Estimated by a model fitted to DFT

monoclinic HfO2, chromium atom at an interstitial site paired with a potassium atom at an interstitial site
functional: surrogate HSE06
remark: shallow levels aren't counted
thermodynamic charge transition level (+2/+1) from the valence band: 3.46 eV

4H-SiC, complex of F on the C site and S substituting for C
functional: ML-estimated HSE06
remark: shallow levels aren't counted
+2/+1 charge-state transition energy above the VBM: 2.04 eV

α-quartz SiO2, Li_i-Na_i pair
functional: surrogate HSE06
remark: shallow levels aren't counted
+2/0 thermodynamic level (from VBM): 5.12 eV

HfZrO4 [Pc], Si on the Zr sublattice as a nearest neighbour of one N atom in place of a host O atom, an ordered alloy
functional: estimated HSE06
remark: shallow levels aren't counted
transition level above valence band (+2/+1): 2.23 eV

zinc-blende GaAs, Se occupying one As site and the Ga monovacancy side by side
functional: ML-estimated HSE06
remark: shallow levels aren't counted
transition level for -1/-2 relative to the VBM: 0.45 eV

rutile (TiO2), Al substituting for Ti next to substitutional As on the Ti sublattice
functional: ML-estimated HSE06
remark: shallow levels aren't counted
thermodynamic +2/0 level above the valence band: 0.35 eV

cubic Y2O3 [Ia-3], As on the Y sublattice adjacent to one Hf atom in place of a host Y atom
functional: surrogate HSE06
remark: shallow levels aren't counted
transition level above valence band (-1/-2): 5.06 eV

bulk 2H-MoS2, Mg_Mo substitutional defect as a nearest neighbour of an interstitial Co atom
functional: estimated HSE06
remark: shallow levels aren't counted
transition level above valence band (-1/-2): 0.66 eV

rutile SnO2 [P42/mnm], single Te atom replacing O adjacent to As on the O sublattice
functional: ML-predicted HSE06
remark: shallow levels aren't counted
transition level above valence band (+3/+1): 1.48 eV

alpha-quartz GeO2 [P3121], V_Ge-Ni_i complex
functional: ML-estimated HSE06
remark: shallow levels aren't counted
+1/0 level relative to the VBM: 2.06 eV

wurtzite GaN, Ni on Ga's site next to a vacancy of Ga
functional: surrogate HSE06
remark: shallow levels aren't counted
0/-1 charge-state transition energy above the VBM: 1.43 eV

c-Si, V_Si-Ni_i pair
functional: ML-predicted HSE06
remark: shallow levels aren't counted
E(+1/0) − E_VBM: 0.11 eV